Estimates, from a fitted model

Columns: ML-estimated modulus of compression [GPa]; ML-estimated melting temperature [kelvins]; ML-estimated mean atomic volume [Å³/atom]; ML-estimated Debye temperature [K]
AgS4As 22 667 22.4 190
Fe1.96Ni0.04S3 68 1186 15.92 370
MgSm3(RhO3)2 150 1951 13.53 380
CaReH9 29 669 9.06 370
Zn3Mo 130 1459 14.50 410
Ag2BaCr2O8 55 1103 14.49 260
P4_12_12 LaMg2H7 55 1045 10.15 540
Nb2.49Ge1.51 190 2464 16.62 440
Im-3 BaTi4Cu3O12 190 1782 10.57 570
YCoGa 90 1370 18.16 330
I4/mmm LaNi2P0.32Ge1.68 110 1648 16.94 320
R-3 Ti2ZnNiS6 68 1288 17.98 340
Sr3V4Si2S6 74 1801 19.37 360
Er2BaGe2 53 1809 28.0 240
K(OsSb3)4 100 1427 24.1 250
Li2Mo3N 170 1606 13.13 390